Neural-network predictions for known or invented materials (not simulated directly).

P$\bar{6}$2m Pd$_2$Si(10$\bar{1}$0) deposited on Pnma GdGaO$_3$(100) by ML-r²SCAN+rVV10 (remark: this method failed a lab check) -> work of separation 1.66 J/m²
amorphous As$_{15}$S$_{76}$Si$_9$ by an ML model of a learned potential -> density 2.21 g/cm³